Estimates, from a fitted model

# ML-estimated band gap [electron volts]; ML-estimated static dielectric constant ε(0)
V0.06Cr1.94S3 0.88, 17.4
Ge2 Te5 0.64, 32.2
NaSi0.18Ge2.82P3 2.02, 13.9
Sr7CaGa3SiN7 1.37, 14.6
Ca1 Cd2 O6 W1 3.33, 23.9
ZrS0.6O1.4 3.83, 16.8
GaZn2O5 3.99, 8.2
K2 O12 Se3 Zn2 4.48, 7.2